Neural-network predictions for materials that may not exist

crystalline Ta₃SbN₄/a-HfO₂ by ML-DFT-r2SCAN (remark: a learned potential made the glass) → unrelaxed work of separation 1.12 J/m²
crystalline Mo₃WC₄/a-HfO₂ by ML-DFT-r2SCAN (remark: a learned potential made the glass) → unrelaxed work of separation 1.39 J/m²
NbSc on amorphous Al2O3 by ML-DFT-r2SCAN (remark: a learned potential made the glass) → unrelaxed work of separation 4.12 J/m²
Pt₃Sr/a-HfSiO₄ by ML-DFT-r2SCAN (remark: a learned potential made the glass) → unrelaxed work of separation 1.42 J/m²
IrMg/a-ZrO₂ by ML-DFT-r2SCAN (remark: a learned potential made the glass) → unrelaxed work of separation 2.78 J/m²
crystalline Re₃Cd/a-Al₂O₃ by ML-DFT-r2SCAN (remark: a learned potential made the glass) → unrelaxed work of separation 1.47 J/m²
CuZr/a-Al₂O₃ by ML-DFT-r2SCAN (remark: a learned potential made the glass) → unrelaxed work of separation 2.91 J/m²
AgTi/a-SiO₂ by ML-DFT-r2SCAN (remark: a learned potential made the glass) → unrelaxed work of separation 0.68 J/m²
InY/a-ZrO₂ by ML-DFT-r2SCAN (remark: a learned potential made the glass) → unrelaxed work of separation 3.29 J/m²
Pb₃Co/a-Al₂O₃ by ML-DFT-r2SCAN (remark: a learned potential made the glass) → unrelaxed work of separation 0.23 J/m²
crystalline Ta₃Ni/a-Al₂O₃, with 4.5 O/nm² at the interface by ML-DFT-r2SCAN (remark: a learned potential made the glass) → unrelaxed work of separation 2.56 J/m²
InW on amorphous HfO2 by ML-DFT-r2SCAN (remark: a learned potential made the glass) → unrelaxed work of separation 0.59 J/m²
crystalline PdRe/a-HfO₂, with 7 O/nm² at the interface by ML-DFT-r2SCAN (remark: a learned potential made the glass) → unrelaxed work of separation 2.19 J/m²
PbZr on amorphous Al2O3 by ML-DFT-r2SCAN (remark: a learned potential made the glass) → unrelaxed work of separation 0.66 J/m²
PdAu/a-Al₂O₃ by ML-DFT-r2SCAN (remark: a learned potential made the glass) → unrelaxed work of separation 0.73 J/m²
Al₃Ru/a-HfO₂ by ML-DFT-r2SCAN (remark: a learned potential made the glass) → unrelaxed work of separation 2.07 J/m²
crystalline TaZrN₂/a-Al₂O₃ by ML-DFT-r2SCAN (remark: a learned potential made the glass) → unrelaxed work of separation 1.06 J/m²
PtW/a-HfO₂ by ML-DFT-r2SCAN (remark: a learned potential made the glass) → unrelaxed work of separation 2.36 J/m²
trinickel aluminide/a-ZrO₂ by ML-DFT-r2SCAN (remark: a learned potential made the glass) → unrelaxed work of separation 2.04 J/m²
Tl₃Ba/a-SiO₂ by ML-DFT-r2SCAN (remark: a learned potential made the glass) → unrelaxed work of separation 1.15 J/m²
FeTi/a-SiO₂ by ML-DFT-r2SCAN (remark: a learned potential made the glass) → unrelaxed work of separation 2.52 J/m²
Cu₃Nb/a-SiO₂ by ML-DFT-r2SCAN (remark: a learned potential made the glass) → unrelaxed work of separation 0.54 J/m²
largely disordered PdTi/a-ZrO₂, with 2 O/nm² at the interface by ML-DFT-r2SCAN (remark: a learned potential made the glass) → unrelaxed work of separation 4.22 J/m²